Neural-network predictions for known or invented materials (not first-principles results).

We ran ML-DFT (r2SCAN) on K2MgMnH6 (space group P-3m1) and found that its distance to the next conduction band of its spin is 0.64 eV.
When Rb2Cr2PdSe6 (space group C2/m) is calculated with ML-r²SCAN+rVV10, the distance to the next conduction band of its spin is 0.11 eV.
We ran ML-r²SCAN+U on V2(GeO4)(Ge2O7) (space group P3) and found that its distance to the next conduction band of its spin is 0.02 eV.
We ran ML-r²SCAN+U on SrFeV(P2O7)2 (space group P1) and found that its distance to the next conduction band of its spin is 0.04 eV.
We ran ML-r²SCAN+U on Li4Cu2AsPO12 (space group P2_1) and found that its distance to the next conduction band of its spin is 0.01 eV.
We ran ML-r²SCAN+rVV10 on CaPuCl6 (space group R-3) and found that its distance to the next conduction band of its spin is 0.05 eV.
When Gd2ZrO5 (space group P-1) is calculated with ML-DFT (r2SCAN), the distance to the next conduction band of its spin is 0.09 eV.
When CeH2Br6 (space group C2/c) is calculated with ML-r²SCAN+U+rVV10, the distance to the next conduction band of its spin is 0.01 eV.
When Cu2Ta2O7 (space group C2/m) is calculated with ML-r²SCAN+U, the distance to the next conduction band of its spin is 0.06 eV.
When TlPuBr4 (space group P2/m) is calculated with ML-r²SCAN+rVV10, the distance to the next conduction band of its spin is 0.04 eV.
We ran ML-r²SCAN+U on Sn2CoF6 (space group P2_1/c) and found that its distance to the next conduction band of its spin is 0.01 eV.
When SrOsSeO6 (space group P312) is calculated with ML-DFT (r2SCAN), the distance to the next conduction band of its spin is 0.08 eV.
When C10H24CoP2Te16S2 (space group P-1) is calculated with ML-r²SCAN+U+rVV10, the distance to the next conduction band of its spin is 0.17 eV.
We ran ML-r²SCAN+U on CaMg2Mn2O8 (space group P2_1/m) and found that its distance to the next conduction band of its spin is 0.01 eV.
When Rb2CaUSe4 (space group P2/m) is calculated with ML-r²SCAN+rVV10, the distance to the next conduction band of its spin is 0.18 eV.
We ran ML-r²SCAN+U on Lu2NiO5 (space group P2_1/c) and found that its distance to the next conduction band of its spin is 0.01 eV.
When Ni4Mn3TiO12 (space group P-1) is calculated with ML-r²SCAN+U, the distance to the next conduction band of its spin is 0.09 eV.
We ran ML-r²SCAN+U+rVV10 on Rb2NaMnCr2I10 (space group P2_12_12_1) and found that its distance to the next conduction band of its spin is 0.00 eV.
When Ca2Mn(SnO4)(Sn2O7) (space group P2_1/c) is calculated with ML-r²SCAN+U, the distance to the next conduction band of its spin is 0.00 eV.
We ran ML-r²SCAN+U on NaAcUCl6 (space group P-31c) and found that its distance to the next conduction band of its spin is 0.01 eV.
When Tl2CeLaS4 (space group P2/m) is calculated with ML-r²SCAN+rVV10, the distance to the next conduction band of its spin is 0.01 eV.
When Ca2ZnMnO5 (space group Cmc2_1) is calculated with ML-r²SCAN+U, the distance to the next conduction band of its spin is 0.11 eV.
When Sr3Cu2Si4O14 (space group C2/c) is calculated with ML-DFT (r2SCAN), the distance to the next conduction band of its spin is 0.01 eV.
We ran ML-r²SCAN+rVV10 on Pu2O2ICl (space group P4mm) and found that its distance to the next conduction band of its spin is 0.05 eV.
We ran ML-r²SCAN+rVV10 on K2CeYTe4 (space group P2/m) and found that its distance to the next conduction band of its spin is 0.01 eV.
We ran ML-r²SCAN+U on Zn2Cd3Ni2Hg3O10 (space group I4_1/acd) and found that its distance to the next conduction band of its spin is 1.23 eV.
When CsFe2Bi2As2O14 (space group P312) is calculated with ML-r²SCAN+U, the distance to the next conduction band of its spin is 0.78 eV.
When CoRuF6 (space group R-3) is calculated with ML-r²SCAN+U, the distance to the next conduction band of its spin is 0.03 eV.
When BaVIrO6 (space group P-31c) is calculated with ML-DFT (r2SCAN), the distance to the next conduction band of its spin is 0.00 eV.
When V3Si2O7 (space group C2/m) is calculated with ML-r²SCAN+U, the distance to the next conduction band of its spin is 0.35 eV.
When Tl3Zn2MnF9 (space group P-3m1) is calculated with ML-r²SCAN+U, the distance to the next conduction band of its spin is 0.58 eV.
We ran ML-DFT (r2SCAN) on GdCuO3 (space group Pnma) and found that its distance to the next conduction band of its spin is 0.06 eV.